Estimates for ideal, clean interfaces

At the ML-predicted r²SCAN+rVV10 level, tetragonal Co2B(211) on top of tetragonal ZrO2(100) (remark: this method failed a lab check: work of separation) shows an ideal work of separation of 1.5 J/m².

According to ML-predicted r²SCAN+rVV10, TaN(10-10) [P-62m] on top of trigonal Ti3O(10-11) has an ideal work of separation of 4.9 J/m².

At the ML-predicted r²SCAN+rVV10 level, P4/mmm CoPt(001) on Pm-3m TiIr3(111) shows an ideal work of separation of 4.9 J/m².

According to ML-predicted r²SCAN+rVV10, tetragonal TaMoN(001) on top of cubic YSb(100) has an ideal work of separation of 1.1 J/m².

According to ML-predicted r²SCAN+rVV10, C15 YPt2(111) on top of hexagonal Pd2Si(0001) has an ideal work of separation of 3.4 J/m².

At the ML-predicted r²SCAN+rVV10 level, hexagonal HfB2(0001) on top of orthorhombic RuGa2(001) (remark: this method failed a lab check: work of separation) shows an ideal work of separation of 4.8 J/m².

At the ML-predicted r²SCAN+rVV10 level, orthorhombic Ba2ZnAs2(110) on top of wurtz-stannite Cu2HgSiS4(010) shows an ideal work of separation of 0.7 J/m².

According to ML-predicted r²SCAN+rVV10, orthorhombic VB(001) on top of cubic Xe(111) (remark: this method failed a lab check: work of separation) has an ideal work of separation of 0.3 J/m².

At the ML-predicted r²SCAN+rVV10 level, I-4 Zr3Te(110) on Fm-3m BaO(100) (remark: this method failed a lab check: work of separation) shows an ideal work of separation of 1.7 J/m².

According to ML-predicted r²SCAN+rVV10, fcc Pd(110) on top of ilmenite-type CaSnO3(10-14) (remark: this method failed a lab check: work of separation) has an ideal work of separation of 1.5 J/m².

According to ML-predicted r²SCAN+rVV10, P4/mcc NbTe4(100) on P42/nmc Nb4O5(100) has an ideal work of separation of 1.9 J/m².

At the ML-predicted r²SCAN+rVV10 level, orthorhombic AlGaN2(110) [wurtzite (10-10)] on top of fluorite CaF2(111) shows an ideal work of separation of 1.2 J/m².

At the ML-predicted r²SCAN+rVV10 level, tetragonal FePt(100) on top of D0a TaNi3(010) shows an ideal work of separation of 4.6 J/m².

According to ML-predicted r²SCAN+rVV10, CsCl-type SmRh(111) on top of hexagonal MoC(11-20) has an ideal work of separation of 3.7 J/m².

At the ML-predicted r²SCAN+rVV10 level, bcc Cr(100) on top of triclinic Nb2Se9(001) (remark: this method failed a lab check: work of separation) shows an ideal work of separation of 2.6 J/m².

At the ML-predicted r²SCAN+rVV10 level, trigonal MgCl2(0001) on top of hexagonal BeO(0001)A shows an ideal work of separation of 0.3 J/m².

According to ML-predicted r²SCAN+rVV10, cubic ScB12(110) on top of cubic BaF2(110) (remark: this method failed a lab check: work of separation) has an ideal work of separation of 1.2 J/m².

According to ML-predicted r²SCAN+rVV10, cubic Ti2C(111) on top of hcp Lu(0001) has an ideal work of separation of 3.8 J/m².

At the ML-predicted r²SCAN+rVV10 level, tetragonal Bi2O2Te(112) on top of rhombohedral NaErS2(0001) shows an ideal work of separation of 0.6 J/m².

At the ML-predicted r²SCAN+rVV10 level, tetragonal NbAs(101) on top of hexagonal BaAgP(0001) (remark: this method failed a lab check: work of separation) shows an ideal work of separation of 1 J/m².

According to ML-predicted r²SCAN+rVV10, Pmmn Cu3Al(001) on Fd-3m NdMg2(111) has an ideal work of separation of 2.4 J/m².

At the ML-predicted r²SCAN+rVV10 level, Cmcm Zr3AlN(001) on P-3m1 MgAl2C2(0001) (remark: this method failed a lab check: work of separation) shows an ideal work of separation of 2.3 J/m².

At the ML-predicted r²SCAN+rVV10 level, cubic Ar(110) on top of Ruddlesden-Popper Ca3Ti2O7(110) shows an ideal work of separation of 0.1 J/m².

According to ML-predicted r²SCAN+rVV10, cubic PbSe(111) on top of monoclinic SrGeO3(10-1) has an ideal work of separation of 0.4 J/m².

According to ML-predicted r²SCAN+rVV10, rhombohedral Ga2O3(01-12) on top of trigonal Rb2PtC2(10-10) has an ideal work of separation of 0.6 J/m².

According to ML-predicted r²SCAN+rVV10, cubic AuZn(100) on top of tetragonal ZnGeP2(110) (remark: this method failed a lab check: work of separation) has an ideal work of separation of 1.7 J/m².

According to ML-predicted r²SCAN+rVV10, cubic HfB12(100) on top of tetragonal ZnP2(001) (remark: this method failed a lab check: work of separation) has an ideal work of separation of 2.5 J/m².

At the ML-predicted r²SCAN+rVV10 level, tetragonal YB4(100) on top of hexagonal Ti2GaC(0001) shows an ideal work of separation of 3.1 J/m².

At the ML-predicted r²SCAN+rVV10 level, hexagonal WC(10-10) on top of bcc Cr(110) shows an ideal work of separation of 5.3 J/m².

At the ML-predicted r²SCAN+rVV10 level, cubic Ta3Al2C(100) on top of cubic Rb2O(110) (remark: this method failed a lab check: work of separation) shows an ideal work of separation of 1.9 J/m².

At the ML-predicted r²SCAN+rVV10 level, L12 ThRh3(110) on top of bcc W(110) shows an ideal work of separation of 5.1 J/m².

According to ML-predicted r²SCAN+rVV10, orthorhombic IrSi(101) on top of cubic LaS(100) has an ideal work of separation of 2.2 J/m².